Q: What does ML-r2SCAN meta-GGA give for Zr6Be2As (Immm)?
A: The ωp is 2.13 eV.